Properties predicted by machine learning for materials that may not exist (not calculations):

formula  symmetry  method  plasma energy ħω_p [eV]
La2CoSi2  P4/mbm, No. 127  ML-DFT-r2SCAN  2.0